Machine-learning estimates, not calculations

compound, method, remark, work of separation [J/m²]
Pm-3m TaIr3(100) on P63mc MgTe(11-20), ML-estimated r2SCAN+rVV10, this method failed a lab check: work of separation, 2.4
P63/m Nb3Se4(11-20) on P63/mmc Be(0001), ML-estimated r2SCAN+rVV10, -, 0.8
film of cubic C (100) on orthorhombic LaInO3 (100), ML-estimated r2SCAN+rVV10, -, 2.2
Pm-3m TaIr3(100) on Cmc21 K2Se3(110), ML-estimated r2SCAN+rVV10, this method failed a lab check: work of separation, 2.3
Au(111) on Si-ended Ti3SiC2(0001) (312 MAX structure), ML-estimated r2SCAN+rVV10, "this method has passed no lab check, and failed one on pairs that react", 2.8
film of cubic SrMg (110) on hexagonal Hf5Al3N (10-10), ML-estimated r2SCAN+rVV10, -, 2
film of cubic K2SiF6 (111) on orthorhombic BaPdS2 (110), ML-estimated r2SCAN+rVV10, -, 0.3
film of orthorhombic Rh2S3 (100) on monoclinic Ga2O3 (100), ML-estimated r2SCAN+rVV10, -, 0.5
P63/mmc PtSn(10-10) on P6/mmm NbB2(10-11), ML-estimated r2SCAN+rVV10, -, 1.8
film of body-centered tetragonal In (001) on tetragonal CdAs2 (100), ML-estimated r2SCAN+rVV10, this method failed a lab check: work of separation, 1
film of tetragonal TaO2 (100) on rhombohedral B13C2 (0001), ML-estimated r2SCAN+rVV10, -, 3.7
film of cubic TiN (100) on rhombohedral Ba2PCl (10-14), ML-estimated r2SCAN+rVV10, this method failed a lab check: work of separation, 0.7